Machine-learning estimates, not calculations

formula; symmetry; case; functional; remark; result
HfSiO4; I4_1/amd; Be–C defect pair (Be_Si–C_O); ML-predicted HSE06; shallow levels aren't counted; transition level ε(5+/4+) measured from the VBM 0.86 eV
wurtzite GaN; P63mc; interstitial F next to interstitial Ga; ML-estimated HSE06; shallow levels aren't counted; transition level ε(2+/0) measured from the VBM 2.57 eV
cubic BAs; F-43m; C–P defect pair (C_As–P_B); ML-estimated HSE06; shallow levels aren't counted; transition level ε(+/0) measured from the VBM 1.34 eV
C; Fd-3m; Hf–O defect pair (Hf_C–O_C); ML-HSE06; shallow levels aren't counted; transition level ε(2+/+) measured from the VBM 0.35 eV
α-quartz SiO2; -; Br–Hf defect pair (Br_O–Hf_Si); ML-HSE06; shallow levels aren't counted; transition level ε(2+/+) measured from the VBM 0.4 eV
sinoite (Si2N2O); -; Cl–Cu defect pair (Cl_O–Cu_Si); ML-predicted HSE06; shallow levels aren't counted; transition level ε(−/2−) measured from the VBM 3.14 eV
beta-Si3N4; P63/m; Fe on Si's site next to interstitial O; ML-predicted HSE06; shallow levels aren't counted; transition level ε(+/0) measured from the VBM 0.07 eV
HfZrO4; Pc; Na on Hf's site next to Se on O's site, an ordered alloy; ML-predicted HSE06; shallow levels aren't counted; transition level ε(3+/+) measured from the VBM 1.41 eV
Si; -; Li–Li defect pair (Li_i–Li_i); surrogate HSE06; shallow levels aren't counted; transition level ε(2+/0) measured from the VBM 0.96 eV
wurtzite AlN; P63mc; Be on Al's site next to interstitial Co; surrogate HSE06; shallow levels aren't counted; transition level ε(+/0) measured from the VBM 2.42 eV
InGaZnO4; P2/m; Si on In's site next to Te on O's site, an ordered alloy; surrogate HSE06; shallow levels aren't counted; transition level ε(3+/+) measured from the VBM 0.95 eV
4H-SiC; P63mc; N on Si's site next to P on Si's site; surrogate HSE06; shallow levels aren't counted; transition level ε(+/0) measured from the VBM 1.89 eV
o-HfO2; Pca2_1; Nb–Hf defect pair (Nb_Hf–Hf_i); ML-predicted HSE06; shallow levels aren't counted; transition level ε(2−/3−) measured from the VBM 5.32 eV
alpha-SnO; P4/nmm; Cl on O's site next to interstitial O; ML-estimated HSE06; shallow levels aren't counted; transition level ε(+/−) measured from the VBM 0.19 eV
α-Al2O3; R-3c; Cl–Cu defect pair (Cl_O–Cu_i); ML-predicted HSE06; shallow levels aren't counted; transition level ε(4+/3+) measured from the VBM 0.51 eV
rhombohedral LaAlO3; R-3c; N–Na defect pair (N_O–Na_Al); surrogate HSE06; shallow levels aren't counted; transition level ε(5+/3+) measured from the VBM 0.27 eV
bixbyite In2O3; Ia-3; Mo on In's site next to Nb on In's site; ML-predicted HSE06; shallow levels aren't counted; transition level ε(4+/3+) measured from the VBM 1.65 eV
rutile SnO2; P42/mnm; F on O's site next to Te on O's site; ML-predicted HSE06; shallow levels aren't counted; transition level ε(5+/3+) measured from the VBM 0.37 eV
beta-Ga2O3; C2/m; N on O's site next to interstitial O; ML-HSE06; shallow levels aren't counted; transition level ε(−/3−) measured from the VBM 3.88 eV
rutile GeO2; -; Ti–Zn defect pair (Ti_Ge–Zn_Ge); ML-HSE06; shallow levels aren't counted; transition level ε(0/−) measured from the VBM 0.85 eV
h-BN; P63/mmc; Ca on B's site next to W on B's site; estimated HSE06; shallow levels aren't counted; transition level ε(−/2−) measured from the VBM 5.44 eV
zinc-blende GaAs; F-43m; Ta on Ga's site next to Te on As's site; ML-HSE06; shallow levels aren't counted; transition level ε(2+/+) measured from the VBM 0.4 eV
baddeleyite (ZrO2); -; W–Y defect pair (W_Zr–Y_Zr); ML-HSE06; shallow levels aren't counted; transition level ε(0/−) measured from the VBM 3.74 eV
zincblende SiGe; -; Cu–vacancy defect pair (Cu_Si–V_Si), an ordered alloy; estimated HSE06; shallow levels aren't counted; transition level ε(+/0) measured from the VBM 0.05 eV